Learned estimates of DFT results for known or invented materials (not calculations):

Compound, Space group, Method, Formation energy with SOC [eV/atom]
Ba3MgIn6Te9Se2, Cmcm, ML-r2SCAN+rVV10, -1.03
Al2In2Te3S, P-1, ML-r2SCAN+rVV10, -0.52
BiNiIO6, P-31c, ML-r2SCAN+U, -0.84
Sc7FeSn4Ge7As7Pt9, Cmcm, ML-r2SCAN, -0.74
ordered Mg0.75Zn0.25Ag, I4/mmm, ML-r2SCAN, -0.20
CsRbNaRhF6, P2_1/m, ML-r2SCAN, -2.62
Mg2TiMn12Co3, C2/m, ML-r2SCAN, 0.02
Sc3CuIr2, Cmmm, ML-r2SCAN, -0.83
Cs2Na4Y3SbF18, P2_1, ML-r2SCAN, -3.53
PdPtIn, Pnma, ML-r2SCAN, -0.50
Li8Hg2Sn, R-3m, ML-r2SCAN, -0.37
Ba2SbSe4, P21/m, ML-r2SCAN+rVV10, -1.48
YRhPtAu, Pmmm, ML-r2SCAN, -0.83
LiNpO2, C2/c, ML-r2SCAN, -2.84
Rb2TlIrF6, Fm-3m, ML-r2SCAN, -2.24
Pd9Au2Sn, P4/mmm, ML-r2SCAN, -0.21